Estimated by a model fitted to DFT

When a film of hexagonal Ru(10-11) on rhombohedral MoB$_{2}$(10-11) is calculated with ML-r²SCAN+rVV10, the W$_{sep}$ is 5.48 J/m2. We ran ML-r²SCAN+rVV10 on a film of cubic NaCl(100) on rhombohedral Sr$_{3}$P$_{2}$O$_{8}$(0001) and found that its W$_{sep}$ is 0.4 J/m2. We ran ML-r²SCAN+rVV10 on Ti(0001) on RuO2(100) (rutile structure) (remark: this method has passed no lab check, and failed one on pairs that react) and found that its W$_{sep}$ is 7.75 J/m2. When I-42m V3S(101) on P63/mmc Ti2AlN(0001) is calculated with ML-r²SCAN+rVV10, the W$_{sep}$ is 3.96 J/m2. We ran ML-r²SCAN+rVV10 on a film of tetragonal Ta$_{2}$Ni(211) on cubic TbTe(100) and found that its W$_{sep}$ is 2.21 J/m2. We ran ML-r²SCAN+rVV10 on a film of rhombohedral LiPb(01-12) on orthorhombic PtGe$_{2}$(010) and found that its W$_{sep}$ is 1.34 J/m2. We ran ML-r²SCAN+rVV10 on a film of orthorhombic YSi(111) on cubic CdO(100) (remark: this method failed a lab check: work of separation) and found that its W$_{sep}$ is 1.85 J/m2. When a film of cubic LiBr(100) on orthorhombic BaCu$_{4}$S$_{3}$(010) is calculated with ML-r²SCAN+rVV10, the W$_{sep}$ is 0.38 J/m2. When a film of hexagonal Tl(10-10) on tetragonal ThSiO$_{4}$(110) is calculated with ML-r²SCAN+rVV10 (remark: this method failed a lab check: work of separation), the W$_{sep}$ is 0.49 J/m2. When a film of cubic Pt(111) on cubic TaC(100) is calculated with ML-r²SCAN+rVV10, the W$_{sep}$ is 3.3 J/m2. We ran ML-r²SCAN+rVV10 on a film of cubic Ca(111) on monoclinic TiO(001) and found that its W$_{sep}$ is 2.16 J/m2. We ran ML-r²SCAN+rVV10 on a film of cubic ScAl$_{3}$(111) on hexagonal Ti$_{3}$Al(0001) and found that its W$_{sep}$ is 3.68 J/m2. We ran ML-r²SCAN+rVV10 on a film of tetragonal MoSi$_{2}$(101) on cubic AlSb(110) (remark: this method failed a lab check: work of separation) and found that its W$_{sep}$ is 1.53 J/m2. When a film of hexagonal NbSe$_{2}$(0001) on orthorhombic Ca$_{2}$Ge(001) is calculated with ML-r²SCAN+rVV10 (remark: this method failed a lab check: work of separation), the W$_{sep}$ is 1.34 J/m2. When the baddeleyite-type ZrO$_{2}$(−111)/Sc(0001) interface is calculated with ML-r²SCAN+rVV10 (remark: this method failed a lab check: a work of adhesion's change between two substrates), the W$_{sep}$ is 2.32 J/m2. We ran ML-r²SCAN+rVV10 on Fd-3m Bi2Ir2O7(111) on P63/mmc Os(0001) and found that its W$_{sep}$ is 3.21 J/m2. We ran ML-r²SCAN+rVV10 on R32 Ni3S2(10-11) on P4/mmm BaNb7O9(001) and found that its W$_{sep}$ is 1.32 J/m2. When a film of tetragonal Hf$_{2}$Si(001) on cubic AgBr(100) is calculated with ML-r²SCAN+rVV10 (remark: this method failed a lab check: work of separation), the W$_{sep}$ is 2.35 J/m2. When I4/mmm Pa(110) on P63/mmc MoSe2(0001) is calculated with ML-r²SCAN+rVV10 (remark: this method failed a lab check: work of separation), the W$_{sep}$ is 1.83 J/m2. When a film of orthorhombic VB(010) on orthorhombic TaNi$_{3}$(100) is calculated with ML-r²SCAN+rVV10, the W$_{sep}$ is 5.31 J/m2. We ran ML-r²SCAN+rVV10 on Pm-3m TiRu(100) on Pm-3m Ti3AlC(100) and found that its W$_{sep}$ is 6.37 J/m2. When a film of orthorhombic V$_{3}$B$_{4}$(001) on cubic CoSi$_{2}$(110) is calculated with ML-r²SCAN+rVV10, the W$_{sep}$ is 4.47 J/m2. When a film of hexagonal Lu(0001) on tetragonal Mo$_{3}$B$_{2}$(110) is calculated with ML-r²SCAN+rVV10, the W$_{sep}$ is 4.55 J/m2. When Fm-3m TaC(100) on I4/mmm Y2BiO2(001) is calculated with ML-r²SCAN+rVV10, the W$_{sep}$ is 2.05 J/m2. We ran ML-r²SCAN+rVV10 on a film of trigonal Te(10-10) on cubic SrO(100) and found that its W$_{sep}$ is 0.41 J/m2. When a film of monoclinic CoGe(110) on trigonal BaMg$_{2}$Sb$_{2}$(0001) is calculated with ML-r²SCAN+rVV10 (remark: this method failed a lab check: work of separation), the W$_{sep}$ is 1.64 J/m2. When a film of cubic LiTl(111) on cubic LiZn(110) is calculated with ML-r²SCAN+rVV10, the W$_{sep}$ is 1.35 J/m2. When a film of tetragonal Mo$_{2}$N(001) on cubic ThRh$_{3}$(100) is calculated with ML-r²SCAN+rVV10, the W$_{sep}$ is 4.67 J/m2. We ran ML-r²SCAN+rVV10 on C2/c Bi2Se3O10(100) on R-3c AlF3(01-12) and found that its W$_{sep}$ is 0.51 J/m2. We ran ML-r²SCAN+rVV10 on a film of orthorhombic Rb$_{2}$PtS$_{2}$(011) on orthorhombic KAs(001) and found that its W$_{sep}$ is 0.39 J/m2. We ran ML-r²SCAN+rVV10 on a film of tetragonal BaSe$_{3}$(100) on tetragonal TbVO$_{4}$(100) and found that its W$_{sep}$ is 0.45 J/m2. When a film of cubic YbHg(110) on rhombohedral NaN$_{3}$(11-20) is calculated with ML-r²SCAN+rVV10 (remark: this method failed a lab check: work of separation), the W$_{sep}$ is 0.82 J/m2.